Predictions of a model fitted to DFT for known or invented materials.

Br6GdNa3 in P21/c by ML-r²SCAN+rVV10 shifted to the HSE06 gap -> Abbe number V<sub>d</sub> 41
S<sub>12</sub>H<sub>11</sub>BrO<sub>2</sub> in P2<sub>1</sub> by ML-r²SCAN+rVV10 shifted to the HSE06 gap -> Abbe number V<sub>d</sub> 16
MnB<sub>2</sub>O<sub>4</sub> in Pbcn by ML-r²SCAN+U shifted to the HSE06 gap -> Abbe number V<sub>d</sub> 62
RaSi<sub>4</sub>O<sub>9</sub> in P-6c2 by ML-r²SCAN shifted to the HSE06 gap -> Abbe number V<sub>d</sub> 77